| Crystal | Space group | Case | Method | Remark | Result |
|---|---|---|---|---|---|
| Sr<sub>0.5</sub>Pb<sub>0.5</sub>Zr<sub>0.25</sub>Sn<sub>0.75</sub>O<sub>3</sub>–LaScO<sub>3</sub> heterointerface grown on KTaO<sub>3</sub>(001) | - | - | an ML model of a dielectric-dependent hybrid + spin-orbit coupling | this method failed a lab check | band offset CBM(second layer) − CBM(first layer) 1.52 eV |
| Hf(0001)–monolayer InSe interface | - | - | ML-r2SCAN+rVV10 with HSE06 band edges | this method failed a lab check | barrier height Φ<sub>Bn</sub> 0.98 eV |
| monolayer BiOCl on RuO2(110) | - | - | ML-r2SCAN+rVV10 | - | unrelaxed W<sub>sep</sub> 0.43 J/m^2 |
| HfTl on top of Al<sub>2</sub>O<sub>3</sub>, interfacial oxygen 4.5 nm⁻² | - | - | ML-DFT (r2SCAN) | a learned potential made the glass | rigid work of separation 2.62 J/m^2 |
| Y-Pt-Ca compound Y<sub>5</sub>PtCa<sub>3</sub> | P6<sub>3</sub>/mcm | - | ML-DFT (r2SCAN) | - | bulk modulus K 35.5 GPa |
| GaSb(110) [F-43m] with a FePd(100) [P4/mmm] overlayer | - | - | ML-r2SCAN+rVV10 | this method failed a lab check | W<sub>sep</sub> 2.34 J/m^2 |
| Mn-Pd-Ga compound MnPd<sub>3</sub>Ga<sub>2</sub> | P4/mmm | (1 0 1) surface plane | ML-DFT (r2SCAN) | - | E<sub>surf</sub> 1.40 J/m^2 |
| Mn3Sb2 | I4/mmm | - | ML-DFT (r2SCAN) | - | orientation-averaged linear expansion coefficient α(300 K) 18.5 10⁻⁶/K |
| Ho on top of InAlAs<sub>2</sub>(001) | - | - | ML-DFT (r2SCAN) | - | interfacial energy -2.98 J/m^2 |
| V<sub>3</sub>Bi on top of ZrO<sub>2</sub> | - | - | ML-DFT (r2SCAN) | a learned potential made the glass; this method failed a lab check | eWF 4.11 eV |
| Mg<sub>13</sub>S<sub>6</sub>Se<sub>7</sub> | R-3m | - | ML-DFT (r2SCAN) | - | hole mass 1.05 m_e |
| ClNa<sub>5</sub>O | P1 | - | ML-r2SCAN+rVV10 | - | formation energy from the elements -1.14 eV atom⁻¹ |
| amorphous Se<sub>0.53</sub>Te<sub>0.31</sub>Ge<sub>0.16</sub> | - | - | ML-hybrid DFT (HSE06) | a learned potential made the glass | estimated band gap (tail states excluded) 1.79 eV |
| lanthanum palladium indium silicide La<sub>2</sub>Pd<sub>4</sub>InSi<sub>3</sub> | P-4m2 | - | ML-DFT (r2SCAN) | - | formation energy from the elements -0.88 eV atom⁻¹ |
| Ti-Sc-Ni compound Ti<sub>2</sub>ScNi<sub>2</sub> | R-3 | - | ML-DFT (r2SCAN) | - | estimated band gap 0.00 eV |
| amorphous Te<sub>0.52</sub>Sb<sub>0.25</sub>Se<sub>0.23</sub> | - | - | an ML model of a learned potential | - | density 5.73 g/cm^3 |
| Nb-V-Sc compound Nb<sub>2</sub>VSc | P4/mmm | - | ML-DFT (r2SCAN) | - | bulk modulus K 113 GPa |
| AsMgSbSn | Cc | C substituting for Sb, in the growth that favours it most | ML-r2SCAN+rVV10 with HSE06 band edges | further charges may be stable | formation energy with the Fermi level at midgap 2.87 eV |
| Co-Zn-Al compound Co<sub>3</sub>ZnAl<sub>2</sub> | P6/mmm | - | ML-DFT (r2SCAN) | - | rigidity modulus 75 GPa |
| thallium silver fluoride TlAgF<sub>6</sub> | R-3m | (10-10) surface plane | ML-DFT (r2SCAN) | - | E<sub>surf</sub> 0.35 J/m^2 |
| Ag3Sb | Pmmn | - | ML-DFT (r2SCAN) | - | estimated band gap 0.00 eV |
| amorphous Ge<sub>0.41</sub>S<sub>0.35</sub>Sb<sub>0.24</sub> | - | - | ML-r2SCAN with HSE06's shift | a learned potential made the glass; this method failed a lab check | estimated band gap energy by the Tauc method 0.49 eV |
| titanium platinum phosphide TiPtP | P-62m | neutral P vacancy, P-rich | ML-DFT (r2SCAN) | - | E<sub>f</sub> 1.40 eV |
| lanthanum rhenium oxide La<sub>3</sub>ReO<sub>2</sub> | P-3m1 | - | ML-DFT (r2SCAN) | - | unscreened plasma frequency 2.64 eV |
| amorphous Y<sub>0.87</sub>H<sub>0.13</sub> (2.401 g/cc) | - | - | ML-r2SCAN+rVV10 | a learned potential made the glass | per-atom formation energy -0.01 eV atom⁻¹ |
| aluminum oxide AlO<sub>2</sub> | P-1 | - | ML-DFT (r2SCAN) | - | static relative permittivity 6.9 |
| Sc-Cd compound Sc<sub>2</sub>Cd | I4/mmm | (0 0 1) surface plane | ML-DFT (r2SCAN) | - | E<sub>surf</sub> 1.16 J/m^2 |
| titanium vanadium molybdenum oxide TiV<sub>2</sub>MoO<sub>10</sub> | Pmn2<sub>1</sub> | Al substituting for Ti | ML-r2SCAN+rVV10 with HSE06 band edges | further charges may be stable | (+/0) charge transition level above the VBM 0.82 eV |
| rubidium mercury scandium chloride RbHgScCl<sub>6</sub> | P-31c | - | ML-r2SCAN+rVV10 | - | hole mass 11.0 m_e |
| O<sub>5</sub>Si<sub>2</sub>Sn | Cmce | - | ML-HSE06 with spin-orbit coupling where it matters, over all directions | - | electron band mass 0.94 m_e |
| calcium bismuth sulfide Ca<sub>6</sub>Bi<sub>2</sub>S<sub>9</sub> | P-3m1 | at 300 K | ML-r2SCAN+rVV10 | - | κ<sub>L</sub> (isotopically pure) 3.4 W m-1 K-1 |
| sodium bismuth tantalum oxide Na<sub>2</sub>BiTaO<sub>6</sub> | P2<sub>1</sub>/c | at 300 K | ML-DFT (r2SCAN) | - | κ<sub>L</sub> (isotopically pure) 4.1 W m-1 K-1 |